Rough figures, taken from calculations and perturbed at random

4H-SiC, O_i-O_i pair by approximate HSE06 (remark: O_i–O_i(+2) can rearrange into a lower defect) -> E(+2/0) − E_VBM 0.16 eV
α-quartz SiO2, nearest-neighbour pair of a vacancy on the O sublattice and Zr substituting for Si by approximate HSE06 -> thermodynamic 0/-1 level above the valence band 7.13 eV